Surrogate-model predictions for materials that may not exist (not simulated directly):

When the (010) surface of Ni16Co3 (C2/c) is calculated with ML-RPBE, the surface energy is 2.08 J/m2.